Approximate values from a learned model for known or invented materials (not calculations).

ML-DFT (PBEsol) predicts that Ba8Na8GaGe8Pt3 (Cm, no. 8) has a resistivity at 300 K of 141 μΩ cm. ML-r2SCAN, quasi-harmonic to first order predicts that Hf2Ta2C2AsP (P63mc, no. 186) has a mean linear thermal expansion at 300 K by r2SCAN of 6.2 10⁻⁶/K. ML-HSE06 hybrid DFT gives a-Si–Sc–Y–O–N (24 at.% Si, 7.6 at.% Sc, 6.5 at.% Y, 47 at.% O and 14.8 at.% N) (remark: a learned potential made the glass) a predicted gap with tail states of 4.55 eV. ML-r2SCAN+rVV10 gives a-TaSnSbS (atomic ratio Ta:Sn:Sb:S = 29:9:37:25) (remark: a learned potential made the glass) a density of 7.99 g/cm³. ML-r2SCAN+rVV10 with HSE06 band edges predicts that P42/mnm V8N(110) on R-3m KErTe2(10-14) (remark: this method failed a lab check; 4f levels left out) has an electron barrier of 0.31 eV. ML-r2SCAN meta-GGA predicts that Rb5AgOsRh4I18Cl3 (Immm, no. 71) has a predicted band gap of 0.09 eV. ML-HSE06 + SOC gives the In0.4375Al0.5625As0.9375P0.0625–Al0.4375Ga0.5625As heterointerface (substrate: Zn0.625Cd0.375Se(001)) (remark: this method failed a lab check) an electron barrier from the first layer into the second of 0.09 eV. ML-r2SCAN+rVV10 gives amorphous N54Si46 oxynitride with 26% N (remark: a learned potential made the glass) a Young's modulus of 81 GPa. ML-r2SCAN meta-GGA predicts that BiSbSe4 (I41/acd, no. 142) has a formation energy of -0.22 eV per atom. ML-r2SCAN meta-GGA gives iron mercury nitride (Fe3HgN) (Pm-3m, no. 221) a bulk modulus of 173 GPa. ML-r2SCAN+rVV10 on a learned potential's paths gives Si migration by the vacancy mechanism in GeSi2Se6 (P-4n2) (charge: 2, path: the easiest) a migration barrier of 1.00 eV. ML-r2SCAN meta-GGA predicts that intermetallic Sr13Cu28Ni6 (P-6m2, no. 187) has a bulk modulus of 61 GPa. ML-RPBE predicts that a Ce5Ta4Si4B(110) slab (I4mm, no. 107) has an adsorption energy of H by RPBE of -0.87 eV. ML-r2SCAN+rVV10 predicts that the TaSi2(10−11) (C40 type)–Rh(111) interface (remark: this method failed a lab check) has a work of separation of 4.79 J/m². ML-r2SCAN+rVV10 predicts that a-Sn–B–K–Zn–O (15.9 at.% Sn, 13.4 at.% B, 7.7 at.% K, 3.7 at.% Zn and 59.3 at.% O) (remark: a learned potential made the glass) has a density of 4.40 g/cm³. ML-r2SCAN meta-GGA predicts that barium strontium palladium fluoride (BaSrPdF6) (Aea2, no. 41) has a bulk modulus of 58 GPa. ML-r2SCAN with HSE06 band edges gives IrGa on Ga2AsSb(001) (remark: this method failed a lab check) an electron barrier of 0.12 eV. an ML model of an optimally tuned hybrid with spin-orbit coupling predicts that sodium bismuth titanium oxide (NaBiTiO4) (P2/c, no. 13) has a predicted band gap of 4.15 eV. ML-r2SCAN meta-GGA gives LiZnAsO4 (Imma, no. 74) a predicted band gap of 2.76 eV. ML-HSE06 + SOC gives the In0.9375Ga0.0625As–InP heterointerface (substrate: In0.875Al0.125As(001)) (remark: this method failed a lab check) an electron barrier from the first layer into the second of 0.48 eV. ML-r2SCAN+rVV10 gives cesium orthotitanate (C2/m, no. 12) a mean electron effective mass of 0.59 electron masses. ML-r2SCAN meta-GGA predicts that intermetallic NiRu2 (Pbam, no. 55) has a resistivity at 300 K of 21.6 μΩ cm. ML-r2SCAN meta-GGA predicts that the (118) surface of Ca2Mo3H (I-4m2) has a work function of 2.94 eV. ML-r2SCAN+rVV10 gives the WB(110) (α-MoB type)–La(111) interface (remark: this method failed a lab check) a work of separation of 3.10 J/m².